Formula; Space group; Case; Theory; Ionization potential [eV]
Ir2 La5 O12; C2/m, #12; (100) face, from the bulk band edges; ML-r2SCAN; 2.32
Gd3 In4 La3 O21 Ti3; P1, #1; (101) face, from the bulk band edges; ML-HSE06; 6.86
Ca2 O1 Te1; Pmmn, #59; (001) face, from the bulk band edges; ML-HSE06; 4.68
Ge8 Mg2 Se28 Si3 Zr2; P1, #1; (10-2) face, from the bulk band edges; ML-HSE06; 6.43
Bi1 Cu1 F6; R-3, #148; (0001) face, from the bulk band edges; ML-HSE06; 9.20
Cl7 K1 Mo2 O2; C2/c, #15; (010) face, from the bulk band edges; ML-r²SCAN+U+rVV10; 7.10
Hg3 O9 Te2; C2/c, #15; (001) face, from the bulk band edges; ML-HSE06; 7.94
F4 Ga2 Te1; P21/m, #11; (10-1) face, from the bulk band edges; ML-HSE06; 6.59